Surrogate-model predictions

Task: estimate the ML-r2SCAN result for boron tungsten silicon oxynitride glass (W/(B+W+Si) = 0.28, Si/(B+W+Si) = 0.04, N/(N+O) = 0.18) (remark: a learned potential made the glass).
Answer: zero-frequency dielectric constant 6.45